Learned estimates of DFT results for possibly hypothetical materials (not calculations)

With ML-r²SCAN, we obtain for tetragonal Zr2Ta2NiIr (P4/mmm, tetragonal) a plasmonic figure of merit −ε′/ε″ at 633 nm of 0.17.

Calculations on tetragonal Sr2CaAgIr (P4/mmm, tetragonal) with ML-r²SCAN yield a plasmonic figure of merit −ε′/ε″ at 633 nm of 0.25.

Calculations on trigonal Sc9Pd (P-31m, trigonal) with ML-r²SCAN yield a plasmonic figure of merit −ε′/ε″ at 633 nm of 0.14.

With ML-r²SCAN, we obtain for tetragonal HfZnIn2Al (I-4m2, tetragonal) a plasmonic figure of merit −ε′/ε″ at 633 nm of 0.02.